Surrogate-model predictions (not calculations):

## PdTe(10-10) (P63/mmc) contact to PbSe(100) (Fm-3m)
ML-r2SCAN+rVV10 with HSE06 band edges results
remark: this method failed a lab check
electron barrier height: 0.37 eV

## (20-1) Bi8GeSi7O28 surface (Cm)
ML-RPBE results
N adsorption energy (RPBE): 2.41 eV

## amorphous Pb44S39Te17
ML-r2SCAN+rVV10 results
remark: a learned potential made the glass
ΔE_form: -0.35 eV atom⁻¹

## DyMg2Rh3 (P-3m1)
ML-r2SCAN results
bulk resistivity at room temperature: 6.1 μΩ·cm